These calculated values have been blurred a little, so none is exact.

Here the migration barrier in the (1 0 0) plane for diffusion of interstitial sulfur in yttrium(III) fluoride (Pnma, no. 62, orthorhombic, charge state -2) is given by approximate HSE as 0.9 eV.
Density functional theory with approximate HSE puts the pair binding energy (isolated defects minus complex) for neutral pair from neutral constituents for Mn on Ga's site next to S on N's site in wurtzite GaN (P63mc) at 2.04 eV.
Entry for diffusion of interstitial gold in silicon(IV) oxide (P3$_{2}$21, no. 154, α-quartz, charge state -1): approximate r²SCAN E$_{m}$ (3D, upper bound) = about 1.08 eV.
Within approximate r²SCAN, the energy barrier for three-dimensional migration for vacancy-mediated rhenium diffusion on the zirconium sublattice in zirconium(III) nitride (Fm-3m, no. 225, rock-salt) (remark: The lowest form has the vacancy as far from the guest as the definition allows, so they may repel, and be kept together only by the definition) comes to 3.0 eV.
This section concerns a MgS$_{1-x}$Se$_{x}$ (x = 0.875)/InP heterostructure, pseudomorphic on Ge$_{0.875}$Sn$_{0.125}$(110), whose valence band offset ΔE$_{v}$ (positive if lower in InP) in approximate HSE06+SOC is about -1.52 eV.
The approximate r²SCAN+rVV10 with HSE06 band edges functional places the valence band offset ΔE$_{v}$ (positive if lower in Dy$_{2}$O$_{3}$) for P2/c ScTaO4(110) on Ia-3 Dy2O3(110) (remark: 4f levels left out) at about -0.1 eV.
[approximate HSE] The (2−/3−) level's depth below the conduction band minimum for Mg on Zr's site next to Ti on Zr's site in monoclinic ZrO2 (P21/c) is about 0.78 eV.
In the case of a Va$_{\mathrm{O}}$-N$_{\mathrm{O}}$ pair in monoclinic zirconium oxide (P2$_{1}$/c, no. 14), the pair binding energy (isolated defects minus complex) for (N$_{\mathrm{O}}$–Va$_{\mathrm{O}}$)[0] from N$_{\mathrm{O}}$[−] + Va$_{\mathrm{O}}$[+] from approximate PBE0 is about 0.33 eV.
Evaluating the conduction band offset ΔE$_{c}$ (positive if lower in WTe$_{2}$) for a Mo$_{x}$W$_{1-x}$Se$_{2}$ (x = 0.5)/WTe$_{2}$ van der Waals heterostructure with approximate r²SCAN+rVV10 with HSE06 band edges gives about 0.1 eV.
Estimated pair binding energy (isolated defects minus complex) for neutral pair from neutral constituents for a Re$_{\mathrm{Mo}}$-O$_{\mathrm{S}}$ pair in molybdenite (molybdenum(IV) sulfide) (P6$_{3}$/mmc, no. 194) (remark: the donor level of Re_Mo is probably too deep) (approximate HSE): about 0.1 eV.
Turning to an O$_{\mathrm{C}}$-B$_{\mathrm{C}}$ pair in carbon (Fd-3m, no. 227), the approximate r²SCAN (−/2−) level relative to the valence band maximum amounts to 4.7 eV.
The entry for F on C's site next to Ti on Si's site in 4H-SiC (P63mc) records the approximate HSE metastable (3+/2+) level relative to the valence band maximum as 1.17 eV.
If you need the conduction band offset ΔE$_{c}$ (positive if lower in In$_{2}$Se$_{3}$-tet) for a CdCl$_{2}$/In2Se3-tet van der Waals heterostructure, approximate r²SCAN+rVV10 with HSE06 band edges gives 0.71 eV.
With exchange and correlation described by approximate HSE, the energy of the highest saddle point for an impurity jump for vacancy-mediated tantalum diffusion on the tin sublattice in tin(IV) oxide (P4$_{2}$/mnm, no. 136, rutile, charge state -3) is 3.0 eV.
Method: approximate HSE; property: metastable (4+/3+) level relative to the valence band maximum; structure: S on O's site next to interstitial H in monoclinic HfO2 (P21/c) (remark: a level of S_O–H_i may be missing); value: 0.5 eV.
As for the Si$_{0.5}$Ge$_{0.5}$/Si(111) heterostructure with an interfacial Ge or Si atom replaced by Tl (incorporated dose: 1.95x10^14 at/cm2) (remark: the alloy is an ordered stand-in), the energy change on moving the impurity from bulk silicon to the interface with approximate r²SCAN comes out at about -0.2 eV.
